Throughout this document, values are a machine-learned model's estimates of what the named functional would produce, not calculations or measurements. Some random noise has been added.

ML-predicted HSE06 puts the pair binding energy (neutral charge states, negative if unbound) for the nearest-neighbour pair of the Te vacancy and a single P atom replacing Cd in CdTe (F-43m) at 1.88 eV.
The table lists the ML-predicted HSE06 binding energy (cost of moving the two defects far apart, all species neutral) for the nearest-neighbour configuration of Nb on the Mo sublattice and Ru at a site normally held by Mo in monolayer MoSe2 as 0.9 eV.
Method: ML-predicted HSE06; property: pair dissociation energy (energy needed to split the neutral pair into isolated neutral defects); structure: the first-neighbour pair formed by an added Cr atom on top of the layer and a single N atom replacing Mo in monolayer MoTe2; value: about 2.6 eV.
For Mo on the Y sublattice and Sr at a site normally held by Y side by side in bixbyite Y2O3, the binding energy (cost of moving the two defects far apart, all species neutral) at the ML-predicted HSE06 level of theory is 1.55 eV.
Question: For a complex of one Sc atom in an interstitial position and the O vacancy at nearest-neighbour separation in rock-salt MgO, what is the association energy (energy released on pairing, with all species neutral) in ML-predicted HSE06? Answer: 3.6 eV.
The ML-predicted HSE06 number for the neutral complex binding energy of a defect pair in rhombohedral LaAlO3 with a single Fe interstitial next to Nb at an interstitial site is 1.0 eV.
What does ML-predicted HSE06 give for the binding energy (cost of moving the two defects far apart, all species neutral) of the Ta adatom and a single Cr adatom on neighbouring sites in monolayer MoSe2? 2.5 eV.
With ML-predicted HSE06, the binding energy (cost of moving the two defects far apart, all species neutral) for the nearest-neighbour pair of an extra Zr atom between lattice sites and Nb substituting for Zn in ZnSe is about 1.72 eV.
We consider the Pt interstitial with B substituting for Zn as its nearest neighbour in ZnS (F-43m) (remark: all defects neutral), for which the ML-predicted HSE06 pairwise binding energy is 2.43 eV.
Using ML-predicted HSE06, we find that the pair binding energy for Sc occupying one Ge site and C at an interstitial site side by side in quartz-type GeO2 (remark: all defects neutral) is 2.8 eV.
Method: ML-predicted HSE06; property: binding energy (separated minus paired, all defects neutral); structure: Ni at a site normally held by Si paired with one Co atom in an interstitial position at nearest-neighbour distance in 3C-SiC; value: 2.5 eV.
If ML-predicted HSE06 is used for a single Zr vacancy immediately neighbouring one Re atom in place of a host Si atom in zircon, ZrSiO4, the resulting defect-pair binding energy (all species neutral, positive for attraction) is 5.0 eV.
The value we adopt for the ML-predicted HSE06 pair binding strength (energy by which the neutral pair lies below its separate neutral constituents) of the Si_O substitutional defect immediately neighbouring Ba on the Sn sublattice in rutile SnO2 is 3.71 eV.
[ML-predicted HSE06] The neutral-pair binding energy (positive when the pair is more stable than its separate neutral parts) for one Re atom in place of a host Ti atom and B substituting for Ti in adjacent positions in the anatase TiO2 lattice is 1.57 eV.
Property: pair stabilization energy (energy saved by combining two neutral defects into a neutral complex); system: Te substituting for O and Pt at a site normally held by Sr side by side in tetragonal SrTiO3; ML-predicted HSE06 value: 2.18 eV.
Modelling a pair of adjacent defects in zinc-blende ZnS comprising the B_i defect and an interstitial Au atom (remark: all defects neutral) with ML-predicted HSE06, one finds that the binding energy is about 2.7 eV.
Here the complex binding energy (sum of the two neutral formation energies minus that of the neutral pair) for the Ta-on-Te substitution as a nearest neighbour of a vacancy on the Mo sublattice in monolayer MoTe2 is given by ML-predicted HSE06 as 3.4 eV.
For the first-neighbour pair formed by B substituting for Ga and the Pt interstitial in zinc-blende GaP, the ML-predicted HSE06 pair binding strength (energy by which the neutral pair lies below its separate neutral constituents) is 1.1 eV.
